1. AgAlO2 (Pmn21): ML-r²SCAN+rVV10 and r²SCAN electron polaron binding 74 meV
2. Tm₂O₂S(0001) on CaSe(100): ML-r²SCAN+rVV10 with HSE06 band edges (remark: 4f levels left out) conduction offset (film less substrate) 0.39 eV
3. HfSiTe₄ (C2/c, #15), at 300 kelvin: ML-r²SCAN+rVV10 four phonon percent of heat carrying phonons scattering 5.8
4. CdHfBr₆ (C2/c, #15): ML-r²SCAN+U+rVV10 shifted to the HSE06 gap refractive index at long wavelengths 2.04